# Properties predicted by machine learning for known or invented materials

When Cs1 F6 Sr1 Tl1 [P312, #149] is calculated with ML-r2SCAN+U shifted to the HSE06 gap, the birefringence at long wavelengths is 0.0139.
When Na2TeBr6 [P-31m] is calculated with ML-r2SCAN+rVV10 shifted to the HSE06 gap, the birefringence at long wavelengths is 0.0175.
We ran ML-r2SCAN shifted to the HSE06 gap on Li1 O2 Pu1 [P2$_{1}$/m, #11] and found that its birefringence at long wavelengths is 0.134.
When P14 Sn1 Zn1 [Pnma, #62] is calculated with ML-r2SCAN shifted to the HSE06 gap, the birefringence at long wavelengths is 0.235.
We ran ML-r2SCAN shifted to the HSE06 gap on Mn1 N2 W1 [Pbcm, #57] and found that its birefringence at long wavelengths is 0.42.
We ran ML-r2SCAN+rVV10 shifted to the HSE06 gap on La3Gd3MgTl6Br20 [R-3m] and found that its birefringence at long wavelengths is 0.035.
When KYNiO3 [Cmcm] is calculated with ML-r2SCAN+U shifted to the HSE06 gap, the birefringence at long wavelengths is 0.142.
When RbC2Cl6 [C2] is calculated with ML-r2SCAN+U+rVV10 shifted to the HSE06 gap, the birefringence at long wavelengths is 0.109.